Surrogate-model predictions

RuB2 (001) deposited on As (0001); surrogate r²SCAN+rVV10; work of separation W_sep: 1.7 J/m2
Pd (110) deposited on Cs2TeBr6 (111); surrogate r²SCAN+rVV10 (remark: this method failed a lab check: work of separation); work of separation W_sep: 0.78 J/m2
Pd3Te2 (110) deposited on ZrB2 (0001); surrogate r²SCAN+rVV10; work of separation W_sep: 3.88 J/m2
Tb (10-10) deposited on KCl (100); surrogate r²SCAN+rVV10 (remark: this method failed a lab check: work of separation); work of separation W_sep: 0.15 J/m2
RuAl (110)/Ti-ended Ti2AlN (0001) stack; surrogate r²SCAN+rVV10 (remark: this method has passed no lab check, and failed one on pairs that react); work of separation W_sep: 5.39 J/m2
P42/mnm CrO2(110) on Pm-3m HoRh(110); surrogate r²SCAN+rVV10; work of separation W_sep: 3.3 J/m2
RuB2 (110) deposited on NaCl (110); surrogate r²SCAN+rVV10 (remark: this method failed a lab check: work of separation); work of separation W_sep: 0.7 J/m2
Sn (110) deposited on GeSb2Te4 (0001); surrogate r²SCAN+rVV10 (remark: this method failed a lab check: work of separation); work of separation W_sep: 0.42 J/m2
Pm-3m YZn(110) on Fm-3m SrF2(111); surrogate r²SCAN+rVV10 (remark: this method failed a lab check: work of separation); work of separation W_sep: 0.83 J/m2
Pm-3m NbIr3(110) on P6/mmm YSi2(10-10); surrogate r²SCAN+rVV10; work of separation W_sep: 4.82 J/m2
ZnO (10-10) deposited on MnTe (10-12); surrogate r²SCAN+rVV10; work of separation W_sep: 1.01 J/m2
P42/mnm MoO2(101) on Fd-3m SrPd2(111); surrogate r²SCAN+rVV10; work of separation W_sep: 2.49 J/m2
MgMoN2 (0001) deposited on K2SiF6 (111); surrogate r²SCAN+rVV10; work of separation W_sep: 0.84 J/m2
Pm-3m LaZn(110) on Pm-3m BaNbO3(100); surrogate r²SCAN+rVV10; work of separation W_sep: 2.42 J/m2
AuSn (0001) deposited on Cu2O (111); surrogate r²SCAN+rVV10 (remark: this method failed a lab check: work of separation); work of separation W_sep: 1.43 J/m2
Ru (10-10) deposited on YGa2 (10-11); surrogate r²SCAN+rVV10; work of separation W_sep: 3.73 J/m2
I41md NbP(101) on P-62m Pd2Ge(11-21); surrogate r²SCAN+rVV10; work of separation W_sep: 2.71 J/m2
P63/mmc V2AlC(0001) on I4/mcm Ta5Ge3(110); surrogate r²SCAN+rVV10; work of separation W_sep: 5.25 J/m2
Sc3InN (100) deposited on V8N (100); surrogate r²SCAN+rVV10; work of separation W_sep: 3.61 J/m2
Ir2P (110) deposited on Sb2S3 (101); surrogate r²SCAN+rVV10 (remark: this method failed a lab check: work of separation); work of separation W_sep: 1.41 J/m2
ZrRu (110) deposited on cubic ZnS (100); surrogate r²SCAN+rVV10 (remark: this method failed a lab check: work of separation); work of separation W_sep: 2.34 J/m2
Pm-3m TiRu(110) on P63/m Nb3S4(10-10); surrogate r²SCAN+rVV10; work of separation W_sep: 2.34 J/m2
LaRh2 (111) deposited on SnS2 (0001); surrogate r²SCAN+rVV10 (remark: this method failed a lab check: work of separation); work of separation W_sep: 1.89 J/m2
SrS (100) deposited on YPtSb (100); surrogate r²SCAN+rVV10; work of separation W_sep: 0.73 J/m2
VN (100) deposited on MgSb2O6 (001); surrogate r²SCAN+rVV10 (remark: this method failed a lab check: work of separation); work of separation W_sep: 3.1 J/m2
Ta2Si (101) deposited on Ca2ZnN2 (110); surrogate r²SCAN+rVV10 (remark: this method failed a lab check: work of separation); work of separation W_sep: 2.72 J/m2
PtGe2 (010) deposited on TaN (10-10) [P-62m]; surrogate r²SCAN+rVV10; work of separation W_sep: 2.67 J/m2
Ta3B2 (100) deposited on Mg (0001); surrogate r²SCAN+rVV10; work of separation W_sep: 2.52 J/m2
Sr3SiO (100) deposited on TlI (010); surrogate r²SCAN+rVV10; work of separation W_sep: 0.67 J/m2
LaPd3 (110) deposited on TbTe (100); surrogate r²SCAN+rVV10; work of separation W_sep: 1.91 J/m2
YB6 (111) deposited on Cd (0001); surrogate r²SCAN+rVV10; work of separation W_sep: 0.93 J/m2
Ti2GaC (10-10) deposited on YSi (111); surrogate r²SCAN+rVV10; work of separation W_sep: 1.58 J/m2